Machine-learning estimates, not calculations

ML-estimated r2SCAN gives Au in interstitial configuration in the +2 charge state in ZrO2 (space group P21/c) (monoclinic) an energy barrier for diffusion (excluding formation) of 3.17 eV.
estimated r2SCAN gives Lu on the Hf site paired with a Hf vacancy, q = -5 in monoclinic HfO2 a diffusion barrier of 2.93 eV.
ML-estimated r2SCAN predicts that the Ag interstitial with charge +2 in GeO2 (space group P3121) (α-quartz) has a migration barrier of 0.33 eV.
ML-estimated r2SCAN gives the interstitial Ti atom [+2] in rutile SnO2 a migration enthalpy of 1.05 eV.
ML-estimated r2SCAN gives the W interstitial in charge state +4 in Al2O3 (space group R-3c) (corundum) a long-range migration barrier of 3.68 eV.
surrogate r2SCAN gives the +2 state of C in interstitial configuration in Si3N4 (β-phase) a migration energy of 0.96 eV.
ML-HSE06 gives interstitially diffusing Ta in charge state +1 in wurtzite GaN a diffusion barrier of 1.41 eV.
surrogate HSE06 predicts that interstitially diffusing Ta carrying total charge +1 in zinc-blende CdTe has a rate-limiting migration barrier of 0.85 eV.
surrogate HSE06 predicts that Cu in interstitial configuration carrying total charge -1 in zinc-blende BAs has a migration barrier of 1.2 eV.
ML-estimated r2SCAN predicts that the -2 state of S_int in bulk 2H-WSe2 has a migration barrier of 1.39 eV.
ML-r2SCAN gives interstitial Y atoms [+3] in CaF2 (fluorite-type) a diffusion barrier of 2.77 eV.
ML-r2SCAN predicts that vacancy-assisted As on S sites (with V_S) with charge +3 in ZnS (zinc-blende) has a long-range migration barrier of 1.66 eV.
ML-predicted r2SCAN gives vacancy-mediated Bi_C (V_C partner) [-2] in SiC (space group P63mc) (4H) a migration barrier of 4.51 eV.
estimated HSE06 gives the -2 state of mobile interstitial N in AlAs (zinc-blende) a migration barrier of 1.55 eV.
ML-estimated r2SCAN gives Y_Si with a neighbouring V_Si in charge state +3 in Si (space group Fd-3m) (diamond-cubic) a hopping barrier for long-range diffusion of 2.34 eV.
ML-r2SCAN gives Zr in interstitial configuration in charge state +4 in Cu2O (space group Pn-3m) (cuprite) a kinetic barrier to long-range diffusion of 0.99 eV.
ML-estimated HSE06 gives interstitial W diffusion in GaAs (space group F-43m) (zinc-blende, charge +3) a migration enthalpy of 1.83 eV.
estimated r2SCAN predicts that the 0 state of Ta on interstitial sites in Ge (space group Fd-3m) (diamond-cubic) has a migration barrier of 1.84 eV.
estimated r2SCAN gives Be substituting Cu and migrating via a Cu vacancy in Cu (space group Fm-3m) (fcc) a diffusion barrier of 0.76 eV.
ML-estimated HSE06 predicts that Cl_N with a neighbouring V_N carrying total charge +1 in BN (space group P63/mmc) (hexagonal) has a kinetic barrier to long-range diffusion of 5.97 eV.
ML-estimated r2SCAN predicts that the As_N–V_N complex in charge state -1 in Si2N2O (orthorhombic) has a long-range migration barrier of 4.36 eV.
surrogate r2SCAN gives Cl_O with a neighbouring V_O carrying total charge +1 in ZrSiO4 (zircon-type) a hopping barrier for long-range diffusion of 4.14 eV.
ML-predicted r2SCAN predicts that the +1 state of mobile interstitial As in rhombohedral LaAlO3 has a migration barrier of 1.36 eV.
ML-estimated r2SCAN gives migration of interstitial bromine in ZnSe (space group F-43m) (zinc-blende, charge +3) a migration barrier of 1.04 eV.